crystal, space group, system, method, remark, result
Ba₂HfSe₄, P2₁/m, -, ML-r2SCAN and r2SCAN+rVV10, -, high-frequency dielectric constant 5.05
Ba₂PrGaTe₅, Cmc2₁, -, ML-GW (G0W0 from r2SCAN), 4f levels left out, estimated band gap 1.38 eV
crystalline Ti₃TaN₄/Al₂O₃ interface, -, -, ML-r²SCAN, a learned potential made the glass, unrelaxed work of separation 1.29 J/m^2
Hf₄Ru₇As₆, Im3̄m, (110) facet, ML-RPBE, -, ΔE_ads(CO) at the RPBE level -1.91 eV
"Fm-3m CaO(100) on Pm-3m BaSnO3(110), fit 2", -, -, ML-r2SCAN+rVV10 with HSE06 band edges, -, valence band discontinuity ΔEv (positive if higher in CaO) 1.75 eV
Zn2P3, C2/m, (111) surface, ML-r²SCAN, -, surface energy γ 0.58 J/m^2
TiN (100)/single-layer PdSe₂, -, -, ML-r2SCAN+rVV10, -, unrelaxed work of separation W_sep 1.42 J/m^2
RbPdBiS₃, Cmcm, -, ML-r2SCAN+rVV10, -, CBM effective mass 0.55 m0
HfSi, Pnma, (211) facet, ML-PBEsol, -, vacuum work function 3.99 eV
Sr2Pd8P, Amm2, -, ML-r²SCAN, -, bulk modulus B 113 GPa
amorphous Si24Sb6Se70, -, -, ML-r2SCAN with HSE06's shift, a learned potential made the glass; this method failed a lab check, estimated optical band gap (Tauc) 2.02 eV
YMo₂Al₄B, I4/mmm, -, ML-r²SCAN, -, bulk modulus B 137 GPa
CdBeS₂, Pmn2₁, indium-for-cadmium substitution (InCd), ML-r2SCAN+rVV10 with HSE06 band edges, further charges may be stable, (+1/0) charge transition level above the VBM 2.67 eV
Ag2HfMoO6, P-31c, -, ML-r²SCAN, -, hole eff. mass 2.27 m0
AgP4N7, Pmn21, -, ML-r²SCAN, -, "isotopically pure average lattice thermal conductivity at 300 K (r2SCAN, BTE) 8.9 W/(m·K)"
CuBiTe, C2/m, -, ML-HSE06, -, estimated band gap 0.00 eV